Neural-network predictions for materials that may not exist.

Calculations on Y3Ga2Sn4 (space group C2/m) with ML-r2SCAN meta-GGA yield a B0 of 63 GPa. Calculations on the (102) surface of CuInFe2P4 (space group I-4) with ML-r2SCAN meta-GGA yield a surface formation energy of 0.92 J m⁻². Calculations on Pt(100) deposited on V3Sb(110) with ML-r2SCAN+rVV10 (remark: this method failed a lab check) yield a work of separation per unit area of 6.66 J m⁻². Calculations on a Mo3Si/GaP(001) stack with ML-r2SCAN meta-GGA yield a γ_int of 1.27 J m⁻². Calculations on Mg(SCN)2·4H2O (space group P21/c) with ML-r2SCAN+rVV10 yield a conduction-band effective mass of 1.61 mₑ. Calculations on N substituting for Se (N_Se) in Ag2In2TeSe3 (space group C2) with ML-DD-RSH-CAM (remark: further charges may be stable) yield a (-1/0) acceptor level above the valence band of 0.18 eV. With ML-r2SCAN+rVV10, we obtain for Y0.06Ge0.38Te0.44S0.12 glass (remark: a learned potential made the glass) a formation energy of -0.13 eV per atom. Calculations on the Mg4NiAg(001) surface (space group P4/mmm) with ML-RPBE yield an adsorption energy of atomic carbon at the GGA-RPBE level of 3.06 eV. With ML-r2SCAN meta-GGA, we obtain for Ba2Au2Te (space group R-3m) a B0 of 33.5 GPa. With ML-r2SCAN meta-GGA, we obtain for the ordered Sn0.75Si0.25O2(001) surface (space group Immm) an ionization energy of 7.65 eV. Calculations on CsRb7Zn16Cd16As24 (space group Pmmm) with ML-r2SCAN+rVV10 yield a formation enthalpy of -0.36 eV per atom. Calculations on the YIn3Sb6I3Cl3O12(001) surface (space group C2) with ML-r2SCAN meta-GGA yield a surface formation energy of 0.08 J m⁻². With ML-HSE06 hybrid DFT, we obtain for the ZrCo2SnS2O6F4(011) surface (space group P21/m) (from the bulk band edges) an ionization energy of 7.25 eV. Calculations on a neutral Mg vacancy defect (v_Mg) in FeMg6Ga6 (space group P6/mmm) (Mg-rich) with ML-r2SCAN meta-GGA yield a defect formation energy of 0.58 eV. With ML-r2SCAN+rVV10 with HSE06 band edges, we obtain for CuZn(110) on WO3(001) (monoclinic tungsten trioxide structure) a φBn of 0.22 eV. Calculations on FeAs2(001)/CaMg2N2(0001) with ML-r2SCAN+rVV10 with HSE06 band edges yield a valence band offset (FeAs2 relative to CaMg2N2) of 0.61 eV. With ML-r2SCAN meta-GGA, we obtain for Ag0.17Ge0.18Te0.65 glass (remark: a learned potential made the glass) a static relative permittivity of 32.1. Calculations on a Sc-for-Hg substitution in MgHg2Se3 (space group Imm2, #44) with ML-DD-RSH-CAM (remark: further charges may be stable) yield a (0/+1) donor level above the valence band of 1.32 eV. Calculations on TiAl(101) deposited on Li-ended LiAlO2(101) with ML-r2SCAN+rVV10 (remark: this method failed a lab check) yield an interface separation energy of 1.06 J m⁻². Calculations on the ThPt2Mg4(111) surface (space group P42/mnm) with ML-r2SCAN meta-GGA yield a surface formation energy of 1.17 J m⁻². With ML-r2SCAN meta-GGA, we obtain for Al2CrIn2Ga3O12 (space group Cmc21) a static dielectric constant κ of 10.7. With ML-r2SCAN+U, we obtain for C10H16CoO10 (space group P-1) an estimated E_gap of 2.87 eV. Calculations on Y substituting for Sr (Y_Sr) in Sr2(BO3)Cl (space group Pnma) (in the growth that favours it most) with ML-r2SCAN with HSE06 band edges (remark: further charges may be stable) yield a formation energy with the Fermi level at midgap of -0.58 eV. Calculations on an isolated Ir solute atom in arsenic (space group R-3m) with ML-r2SCAN+rVV10 yield a solution enthalpy referenced to the pure solute element of 0.51 eV.